ML estimates for possibly hypothetical materials (not first-principles results)

Dy3Co3Cu [Cmcm]
functional: ML-r2SCAN meta-GGA
imaginary dielectric function ε2 (interband only) at 1.5 eV: 29.0

La3Mg3CuSrZn [P-6]
functional: ML-r2SCAN meta-GGA
imaginary dielectric function ε2 (interband only) at 1.5 eV: 26.5

Li₂Hf₂Th₁₅In₉S₇ [P6₃/mcm, hexagonal]
functional: ML-r2SCAN meta-GGA
imaginary dielectric function ε2 (interband only) at 1.5 eV: 27.2

Zr₂₈VSiPt₈ [P3m1, trigonal]
functional: ML-r2SCAN meta-GGA
imaginary dielectric function ε2 (interband only) at 1.5 eV: 33.7

Gd8Sn3O8 [C2/m]
functional: ML-r2SCAN meta-GGA
imaginary dielectric function ε2 (interband only) at 1.5 eV: 4.50

Y₈AlSn₂ [Pnma, orthorhombic]
functional: ML-r2SCAN meta-GGA
imaginary dielectric function ε2 (interband only) at 1.5 eV: 22.6

Tb₁₂Zr₁₀In₃Pd₉ [Pm-3m, cubic]
functional: ML-r2SCAN meta-GGA
imaginary dielectric function ε2 (interband only) at 1.5 eV: 27.3

BaOIr [P4/nmm, tetragonal]
functional: ML-r2SCAN meta-GGA
imaginary dielectric function ε2 (interband only) at 1.5 eV: 6.6

Mg₈Ti₁₀AlInN₁₄ [P-6m2, hexagonal]
functional: ML-r2SCAN meta-GGA
imaginary dielectric function ε2 (interband only) at 1.5 eV: 15.9

ScHfInIr [P4mm, tetragonal]
functional: ML-r2SCAN meta-GGA
imaginary dielectric function ε2 (interband only) at 1.5 eV: 23.8

Ti₂Ir₂Si₂GaAl [P-4m2, tetragonal]
functional: ML-r2SCAN meta-GGA
imaginary dielectric function ε2 (interband only) at 1.5 eV: 24.8

La₅AuRb₄ [P4/mmm, tetragonal]
functional: ML-r2SCAN meta-GGA
imaginary dielectric function ε2 (interband only) at 1.5 eV: 16.8

Mg5Ti3Al6Au [C222]
functional: ML-r2SCAN meta-GGA
imaginary dielectric function ε2 (interband only) at 1.5 eV: 31.6

Sc₃HfS₃ [P2₁3, cubic]
functional: ML-r2SCAN meta-GGA
imaginary dielectric function ε2 (interband only) at 1.5 eV: 21.5

Sc₂ZnTiS [P4/mmm, tetragonal]
functional: ML-r2SCAN meta-GGA
imaginary dielectric function ε2 (interband only) at 1.5 eV: 21.7

La₅Ti₇Al₂Ni₃Ge₅ [P-31m, trigonal]
functional: ML-r2SCAN meta-GGA
imaginary dielectric function ε2 (interband only) at 1.5 eV: 24.0